Estimates for ideal, clean interfaces

formula, method, remark, interfacial work of separation [J m⁻²]
TlF(100) on top of LuN(100), ML-r2SCAN+rVV10, -, 0.6
P4/mmm CoPt(001) on I-42m Ag2ZnSnS4(001), ML-r2SCAN+rVV10, this method failed a lab check: work of separation, 2.8
Hf3Ge(100) on top of ScRh3(100), ML-r2SCAN+rVV10, -, 5.4
P63/mmc Ta2AlC(0001) on P63/m Ba4Ta2O9(0001), ML-r2SCAN+rVV10, this method failed a lab check: work of separation, 0.7
CoCr2O4(110) on top of CaZrO3(001), ML-r2SCAN+rVV10, -, 2.7
MnAl(001) on top of Cu2CdSnTe4(101), ML-r2SCAN+rVV10, this method failed a lab check: work of separation, 2
Pt3Ge(211) on top of Sc2Si2O7(110), ML-r2SCAN+rVV10, this method failed a lab check: work of separation, 0.8
Ir(110) on top of PrMg(100), ML-r2SCAN+rVV10, -, 4.8